Calculated results with some random noise added

compound & symmetry & system & functional & energy barrier for diffusion (excluding formation) (along [1 0 0]) [eV] \\
\hline
HfO2 & Pca21 & interstitial Ar atom in charge state 0, polar orthorhombic & approximate HSE06 & 1.71 \\